# Values estimated by a neural network for known or invented materials (not simulated directly)

ML-r2SCAN run on WCoNi (P63mc) finished: plasma frequency = 2.8 eV
ML-r2SCAN+rVV10 run on BeAlAsTe (R3m), (11-20) surface plane finished: ionization potential = 5.5 eV
ML-r2SCAN+U run on PtNF6 (P-1), (011) surface plane, from the bulk band edges finished: ionization potential = 8.7 eV
ML-r2SCAN run on K3Zn2PdF9 (P-3m1) finished: electronic permittivity by r2SCAN = 2.7
ML-r2SCAN+rVV10 with HSE06 band edges run on Cu(111) on SiO2(110) (rutile structure) finished: electron barrier = 3.3 eV
ML-HSE06 + spin-orbit coupling run on GaSb0.625As0.375–Ga0.3125Al0.6875Sb heterointerface, strained to GaSb (001) (remark: this method failed a lab check) finished: hole barrier from the first layer into the second = 0.2 eV
ML-r2SCAN+rVV10 run on Pb2CdTeO6 (P21/c) finished: bulk modulus = 119 GPa
ML-HSE06 run on PbTa2O6 (P-1) finished: electronic permittivity = 4.6
ML-r2SCAN+rVV10 run on RbGdCdS3 (C2/m) finished: shear modulus = 21 GPa
ML-r2SCAN+rVV10 run on amorphous AsS (atomic ratio As:S = 48:52) (remark: a learned potential made the glass) finished: density = 3.3 g/cm³
ML-r2SCAN run on Ag2BaGeS4 (Pc), silver–barium anti-site defect pair, charge: 0 finished: energy to exchange two nearby atoms = 1.3 eV
ML-r2SCAN run on ZnZr4N2S (P-6m2) finished: bulk modulus = 155 GPa
ML-r2SCAN+rVV10 run on monolayer GaTe on Ga(010) finished: unrelaxed work of separation = 0.4 J/m²
ML-r2SCAN+rVV10 run on amorphous AsSbPTe (atomic ratio As:Sb:P:Te = 26:30:12:32) (remark: a learned potential made the glass) finished: formation energy = 0.1 eV/atom
ML-r2SCAN run on Cs2BeSiO4 (F-43m) finished: formation energy = -2.5 eV per atom
ML-r2SCAN+U+rVV10 run on Cs10K15Y2Cr3Cl40 (Cmmm) finished: predicted band gap = 2.5 eV